Properties predicted by machine learning for possibly hypothetical materials.

ML-HSE run on FePO3F·2H2O (P-1) finished: predicted band gap = 4.1 eV
ML-HSE run on SnF4 (stannic fluoride) (P-43m) finished: predicted band gap = 5.7 eV
ML-HSE run on BiRbNa2Br6 (R3) finished: predicted band gap = 4.4 eV
ML-HSE run on Mo12Mg11Na2O48 (P1) finished: predicted band gap = 5.1 eV